Surrogate-model predictions

Q: What does ML-DFT (r2SCAN) give for C-vacancy-assisted migration of C-site Bi in 4H-silicon carbide (P63mc) (q = -1)?
A: The migration barrier is 4.89 eV.

Q: What does estimated hybrid DFT (HSE06) give for Zn-vacancy-assisted migration of Zn-site La in zinc-blende ZnS (F-43m) (q = -1)?
A: The migration barrier is 1.83 eV.

Q: What does ML-estimated DFT (r2SCAN) give for Sc-vacancy-assisted migration of Sc-site La in bixbyite scandia (Ia-3) (q = -3)?
A: The migration barrier is 2.87 eV.

Q: What does surrogate DFT (r2SCAN) give for In interstitial migration in fluorite-type calcium fluoride (Fm-3m) (q = +1)?
A: The migration barrier is 1.14 eV.

Q: What does estimated DFT (r2SCAN) give for Ti interstitial migration in tetragonal zirconium dioxide (P42/nmc) (q = +4)?
A: The migration barrier is 2.59 eV.

Task: estimate the ML-DFT (r2SCAN) result for S interstitial migration in rutile germania (P42/mnm) (q = 0).
Answer: migration barrier 0.9 eV

Q: What does estimated DFT (r2SCAN) give for O migration by the vacancy mechanism in ZnTe (F-43m) (zinc-blende, on Te's site, paired with a vacancy of Te, charge 0)?
A: The migration barrier is 2 eV.

Q: What does ML-predicted DFT (r2SCAN) give for C interstitial migration in zinc-blende gallium arsenide (F-43m) (q = +2)?
A: The migration barrier is 0.98 eV.

Q: What does ML-predicted DFT (r2SCAN) give for Re migration by the vacancy mechanism in Al2O3 (C2/m) (θ-phase, on Al's site, paired with a vacancy of Al, charge -1)?
A: The migration barrier is 3.16 eV.

Q: What does ML-DFT (r2SCAN) give for S interstitial migration in bulk 2H-tungsten diselenide (P63/mmc) (q = +2)?
A: The migration barrier is 1.16 eV.

Q: What does estimated DFT (r2SCAN) give for In interstitial migration in polar orthorhombic hafnia (Pca21) (q = +1)?
A: The migration barrier is 1.62 eV.

Task: estimate the surrogate DFT (r2SCAN) result for Ru interstitial migration in diamond-cubic silicon (Fd-3m) (q = +1).
Answer: migration barrier 1.11 eV

Task: estimate the estimated DFT (r2SCAN) result for C interstitial migration in zinc-blende ZnSe (F-43m) (q = +2).
Answer: migration barrier 0.88 eV

Q: What does estimated DFT (r2SCAN) give for Fe migration by the interstitial mechanism in MgO (Fm-3m) (rock-salt, charge +3)?
A: The migration barrier is 0.86 eV.

Q: What does ML-estimated DFT (r2SCAN) give for C-vacancy-assisted migration of C-site In in rock-salt titanium carbide (Fm-3m)?
A: The migration barrier is 5.35 eV.

Q: What does estimated DFT (r2SCAN) give for Ga-vacancy-assisted migration of Ga-site Ca in zinc-blende gallium antimonide (F-43m) (q = -4)?
A: The migration barrier is 2.14 eV.

Task: estimate the ML-predicted DFT (r2SCAN) result for Cl interstitial migration in bixbyite yttria (Ia-3) (q = +1).
Answer: migration barrier 1.63 eV

Q: What does surrogate DFT (r2SCAN) give for N-vacancy-assisted migration of N-site Br in wurtzite gallium nitride (P63mc) (q = +1)?
A: The migration barrier is 4.33 eV.

Task: estimate the ML-estimated hybrid DFT (HSE06) result for As interstitial migration in bixbyite indium(III) oxide (Ia-3) (q = +1).
Answer: migration barrier 1.23 eV

Task: estimate the ML-estimated hybrid DFT (HSE06) result for Mo migration by the interstitial mechanism in SnO2 (P42/mnm) (rutile, charge +2).
Answer: migration barrier 1.27 eV

Task: estimate the surrogate DFT (r2SCAN) result for Pt interstitial migration in zinc-blende cadmium telluride (F-43m) (q = +1).
Answer: migration barrier 0.42 eV

Q: What does ML-DFT (r2SCAN) give for Br migration by the interstitial mechanism in YF3 (Pnma) (orthorhombic, charge +1)?
A: The migration barrier is 0.94 eV.

Task: estimate the ML-estimated DFT (r2SCAN) result for O-vacancy-assisted migration of O-site S in garnet YAG (Ia-3d) (q = +2).
Answer: migration barrier 1.81 eV

Task: estimate the ML-estimated DFT (r2SCAN) result for P interstitial migration in wurtzite zinc oxide (P63mc) (q = +1).
Answer: migration barrier 1.21 eV

Task: estimate the surrogate DFT (r2SCAN) result for Ar interstitial migration in ordered ferroelectric Hf0.5Zr0.5O2 (Pc) (q = 0).
Answer: migration barrier 1.5 eV

Q: What does estimated DFT (r2SCAN) give for Ti interstitial migration in wurtzite aluminum nitride (P63mc) (q = +1)?
A: The migration barrier is 1.94 eV.

Task: estimate the ML-hybrid DFT (HSE06) result for Ni interstitial migration in zinc-blende boron arsenide (F-43m) (q = +1).
Answer: migration barrier 1.13 eV